Surrogate-model predictions

According to ML-r²SCAN, interstitial Ti (Ti_i) diffusion in AlN (aluminium nitride) (space group P63mc) (wurtzite, q=0) has a migration barrier of 1.87 eV.

According to ML-predicted HSE, the Be interstitial adjacent to the F interstitial in monoclinic hafnium dioxide (space group P21/c) (remark: shallow levels aren't counted) has a charge-state transition level (2+/1+) under the CBM of 5.11 eV.

According to ML-estimated HSE, a Ga antisite on the In site adjacent to the Na interstitial in InGaZnO4 (indium gallium zinc oxide) (space group P2/m) (alloy with ordered site occupancy) has a binding energy of the complex (neutral pair from neutral constituents, isolated defects minus complex) of 0.09 eV.

According to ML-predicted HSE, Mn on Ga's site next to Ta on Ga's site in wurtzite GaN (space group P63mc) has a binding energy of the complex ((Mn_Ga-Ta_Ga)^2+ formed from Mn_Ga^0 + Ta_Ga^2+, isolated defects minus complex) of 0.32 eV.